Machine-learning estimates for real and hypothetical materials.

Task: estimate the ML-r2SCAN result for La8MgCu2 in C2/m.
Answer: interband ε2 (0.75 eV) 65

Q: What does ML-r2SCAN give for orthorhombic Ti₄B₂N in Pmn2₁, no. 31?
A: The interband ε2 (0.75 eV) is 33.1.

Q: What does ML-r2SCAN give for SrPt2In2 in P4/nmm?
A: The interband ε2 (0.75 eV) is 52.

Task: estimate the ML-r2SCAN result for tetragonal BaCa₅ in P4/mmm, no. 123.
Answer: interband ε2 (0.75 eV) 32.4

Task: estimate the ML-r2SCAN result for hexagonal SmBeIn in P6̄2m, no. 189.
Answer: interband ε2 (0.75 eV) 32.3

Task: estimate the ML-r2SCAN result for tetragonal Ca₅Ni in P4/mmm, no. 123.
Answer: interband ε2 (0.75 eV) 36.2

Q: What does ML-r²SCAN+rVV10 give for rhombohedral GaSbSi₂ in R3̄m, no. 166?
A: The interband ε2 (0.75 eV) is 1.43.

Task: estimate the ML-r²SCAN+rVV10 result for Ca2YHfBi4 in P2/m.
Answer: interband ε2 (0.75 eV) 15.9

Task: estimate the ML-r2SCAN result for tetragonal Al₂Si₃Au in P4/mmm, no. 123.
Answer: interband ε2 (0.75 eV) 38.8

Q: What does ML-r2SCAN give for monoclinic LaMn₅Ga₃NiP₂Rh in C2/m, no. 12?
A: The interband ε2 (0.75 eV) is 40.1.

Task: estimate the ML-r2SCAN result for Pd3Ir2As in Cmmm.
Answer: interband ε2 (0.75 eV) 76

Task: estimate the ML-r2SCAN result for tetragonal Hf₂₄CuRh₈Au₃ in I4₁/amd, no. 141.
Answer: interband ε2 (0.75 eV) 53

Task: estimate the ML-r2SCAN result for rhombohedral Ga₄Ni in R3̄m, no. 166.
Answer: interband ε2 (0.75 eV) 49.5

Task: estimate the ML-r2SCAN result for rhombohedral ordered Mg₄Si₁.₅Ge₀.₅AgAu in R3̄m, no. 166.
Answer: interband ε2 (0.75 eV) 21.4

Q: What does ML-r2SCAN give for orthorhombic RhPdSi₂ in Pmc2₁, no. 26?
A: The interband ε2 (0.75 eV) is 13.6.

Task: estimate the ML-r²SCAN+rVV10 result for tetragonal SrMgAgBi₂ in I4̄m2, no. 119.
Answer: interband ε2 (0.75 eV) 10.1